Machine-learning estimates, not calculations

With estimated r²SCAN, we obtain for diffusion of interstitial Ga in diamond-cubic silicon (charge state -1) a migration barrier of 0.88 eV. Calculations on diffusion of interstitial Cd in tetragonal zirconia (charge state 0) with surrogate r²SCAN yield a migration barrier of 1.26 eV. Calculations on diffusion of interstitial Fe in rhombohedral lithium tantalate (charge state 0) with ML-predicted r²SCAN yield a migration barrier of 0.74 eV. With ML-estimated r²SCAN, we obtain for diffusion of interstitial Se in wurtzite zinc oxide (charge state +2) a migration barrier of 0.76 eV. Calculations on vacancy-assisted diffusion of substitutional O on C sites in diamond-cubic carbon (charge state 0) with ML-estimated r²SCAN yield a migration barrier of 6.07 eV. Calculations on diffusion of interstitial Mn in rock-salt magnesium oxide (charge state +1) with ML-predicted r²SCAN yield a migration barrier of 0.4 eV. With estimated r²SCAN, we obtain for Be migration by the interstitial mechanism in GeO2 in P42/mnm (rutile, charge +2) a migration barrier of 0.64 eV. With surrogate r²SCAN, we obtain for vacancy-assisted diffusion of substitutional H on W sites in bcc tungsten a migration barrier of 1.28 eV. Calculations on P migration by the interstitial mechanism in ZnSe in F-43m (zinc-blende, charge -1) with ML-estimated r²SCAN yield a migration barrier of 0.8 eV. With ML-HSE06, we obtain for diffusion of interstitial As in 4H-silicon carbide (charge state 0) a migration barrier of 1.72 eV. Calculations on N migration by the vacancy mechanism in HfO2 in Pca21 (polar orthorhombic, on O's site, paired with a vacancy of O, charge -1) with ML-predicted HSE06 yield a migration barrier of 2.99 eV. With ML-r²SCAN, we obtain for diffusion of interstitial S in zinc-blende aluminum arsenide (charge state -2) a migration barrier of 1.32 eV. With surrogate HSE06, we obtain for diffusion of interstitial C in bixbyite scandium oxide (charge state 0) a migration barrier of 2.33 eV. With ML-estimated HSE06, we obtain for diffusion of interstitial Ge in orthorhombic disilicon dinitride oxide (charge state +4) a migration barrier of 1.29 eV. With estimated HSE06, we obtain for vacancy-assisted diffusion of substitutional Nb on Ga sites in zinc-blende gallium antimonide (charge state -1) a migration barrier of 1.89 eV. With ML-predicted HSE06, we obtain for diffusion of interstitial Ta in bulk 2H-tungsten diselenide (charge state +2) a migration barrier of 1.81 eV.